Surrogate-model predictions

Crystal, Symmetry, System, Method, Remark, Result
TiO2, -, "+1 state of the interstitial F atom, rutile", ML-estimated HSE06, -, diffusion barrier 1.97 eV
monoclinic HfO2, -, nearest-neighbour configuration of Se occupying one O site and the Hf monovacancy, ML-estimated HSE06, -, binding energy evaluated at the conduction band's bottom 1.85 eV
monoclinic ZrO2, P21/c, B on the Zr sublattice immediately neighbouring the Nb-on-Zr substitution, ML-predicted HSE06, -, stabilization energy of the pair in B_Zr(-1) + Nb_Zr(+1) → B_Zr–Nb_Zr(0) 0.49 eV
wurtzite AlN, P63mc, complex of Fe at an Al site and Ga in place of one Al atom, ML-estimated HSE06, shallow levels aren't counted, energy of the 0/-1 transition below the conduction band bottom 2.21 eV
Cu2O, -, "Co interstitial in charge state +1, cuprite", estimated HSE06, -, migration barrier 0.64 eV
zinc-blende GaAs, F-43m, O_As-Be_i complex, ML-HSE06, -, neutral complex dissociation energy 1.74 eV
cubic Sc2O3, Ia-3, Si_O-Ti_Sc complex, estimated HSE06, -, binding energy for Si_O(-2) + Ti_Sc(-1) → Si_O–Ti_Sc(-3) 0.29 eV
wurtzite ZnO, -, N on O's site next to Se on O's site, estimated HSE06, -, binding energy (positive if they attract) (between neutral defects) 0.22 eV
rutile SnO2, -, Cu atom at an interstitial site beside Lu at a Sn site, estimated HSE06, shallow levels aren't counted, energy of the +2/+1 transition above the valence band top 0.58 eV
4H-SiC, -, one Cl atom in an interstitial position directly beside Bi occupying one C site, ML-predicted HSE06, -, binding energy (Fermi level at the conduction band's bottom) 0.31 eV
zinc-blende AlAs, -, F occupying one As site in the first coordination shell of the Na interstitial, surrogate HSE06, -, pair binding energy at total charge -1 1.54 eV
zinc-blende GaP, F-43m, nearest-neighbour pair of the Be_i defect and the Zr-on-Ga substitution, ML-predicted HSE06, -, equilibrium binding energy at the valence band's top -0.57 eV
"hafnon, HfSiO4", -, Al_Hf-Mn_Hf complex, ML-predicted HSE06, shallow levels aren't counted, E(-1/-2) − E_VBM 2.9 eV
fluorite CaF2, -, "V_F vacancy paired with an extra, interstitial copper atom", ML-HSE06, shallow levels aren't counted, transition level for -1/-2 relative to the VBM 9.33 eV
Si-I, -, nearest-neighbour configuration of Ni at an interstitial site and a single Ni interstitial, surrogate HSE06, -, charge-neutral pair binding energy 0.12 eV
InGaZnO4, P2/m, "complex of N on the O sublattice and Zn occupying one Ga site at nearest-neighbour separation, an ordered alloy", estimated HSE06, shallow levels aren't counted, -1/-2 level below the conduction band minimum 0.17 eV
alpha-quartz SiO2, P3221, one H atom in an interstitial position as a nearest neighbour of a vacancy on the Si sublattice, ML-HSE06, shallow levels aren't counted, transition level above valence band (-2/-3) 5.36 eV
"Hf0.5Zr0.5O2 in hafnia's polar orthorhombic form, with Hf and Zr in alternate (001) planes", -, cadmium in place of one zirconium atom paired with substitutional tantalum on the zirconium sublattice, estimated HSE06, shallow levels aren't counted, ε(+3/+2) − E_V 0.27 eV
germanium, -, extra Cr atom between lattice sites immediately neighbouring the Si-on-Ge substitution, ML-estimated HSE06, shallow levels aren't counted, +1/0 thermodynamic level (from VBM) 0.7 eV
diamond, -, Sn replacing a C atom next to interstitial N, ML-HSE06, shallow levels aren't counted, E(+1/0) − E_VBM 1.98 eV
cubic ZnS, -, Hf on Zn's site next to Sb on Zn's site, ML-HSE06, -, defect-pair binding energy for Hf_Zn(+1) + Sb_Zn(-1) → Hf_Zn–Sb_Zn(0) 0.89 eV
rhombohedral YOF, -, Sr_Y–V_Y complex carrying total charge -4, surrogate r2SCAN, -, diffusion barrier 2.94 eV
CuAu-type InGaAs2, -, "complex of a Ni atom occupying a Ga site and a Ga vacancy, an ordered alloy", surrogate HSE06, -, binding energy (positive if they attract) (Fermi level at mid-gap) -0.05 eV
bulk 2H-WSe2, -, oxygen replacing a selenium atom next to strontium on the tungsten site, estimated HSE06, shallow levels aren't counted, E(0/-1) − E_VBM 0.53 eV
ZnTe, F-43m, "As substituting Te and migrating via a Te vacancy, q = -1, zinc-blende", ML-r2SCAN, -, migration barrier 1.98 eV
SnO, -, "interstitially diffusing Mn [+1], tetragonal", estimated r2SCAN, -, migration barrier 0.69 eV
wurtzite GaN, P63mc, Re on Ga's site next to S on N's site, ML-HSE06, shallow levels aren't counted, energy of the +4/+3 transition above the valence band top 0.08 eV
rutile GeO2, -, interstitial Ge and interstitial Li on neighbouring sites, surrogate HSE06, -, binding energy (positive if they attract) (Ge_i(0) + Li_i(+1) + 2 e⁻ → Ge_i–Li_i(-1)) 0.93 eV
β-Si3N4, P63/m, Be interstitial paired with the O_N substitutional defect at nearest-neighbour distance, ML-estimated HSE06, shallow levels aren't counted, transition level above valence band (-1/-3) 5.19 eV
La2O3, P-3m1, "Pd_int with charge 0, hexagonal", estimated r2SCAN, -, rate-limiting migration barrier 0.62 eV
"SiGe, ordered as zinc blende (the real alloy is random)", -, In-on-Si substitution next to Ga substituting for Si, estimated HSE06, -, binding energy of the complex formed via Ga_Si(-1) + In_Si(-1) + h⁺ → Ga_Si–In_Si(-1) -0.08 eV
MgO, Fm-3m, Ti_Mg-Y_Mg complex, surrogate HSE06, shallow levels aren't counted, E_C − ε(+2/+1) 2.17 eV